Approximate values from a learned model:

## monoclinic GaIn2BiS6 [P2_1/m], silicon replacing gallium (SiGa)
ML-hybrid DFT (HSE06) results
remark: further charges may be stable
transition level above valence band (+1/0): 2.63 eV

## orthorhombic Ni3Th2TlSe5 [Cmcm], neutral thorium vacancy (VTh), under thorium-rich conditions
ML-DFT (r2SCAN) results
defect formation energy: 5.50 eV

## orthorhombic Be2MgTe3 [Cmc2_1]
ML-r2SCAN+rVV10 results
hole mass: 0.62 m_e

## orthorhombic TiCu2Sc2 [Cmmm]
ML-DFT (r2SCAN) results
phonon-limited resistivity at 300 K: 66 μΩ cm

## orthorhombic Al2Ca3Si2 [Immm], one aluminum and one silicon atom with their lattice sites swapped, charge: 0
ML-DFT (r2SCAN) results
energy to exchange two nearby atoms: 0.56 eV

## triclinic UMg2Cs5Sb2H2Br20 [P-1]
ML-r2SCAN+rVV10 results
mean electron mass: 5.3 m_e

## interface of Bi0.5La0.5ScO3 with LaLuO3 on PbZr0.5Hf0.5O3(001)
an ML model of a dielectric-dependent hybrid+SOC results
remark: this method failed a lab check
hole barrier from the first layer into the second: 0.25 eV

## rhombohedral AlNaO2 [R-3m]
ML-hybrid DFT (HSE06) results
remark: without LO-TO splitting
top optical phonon: 708 cm-1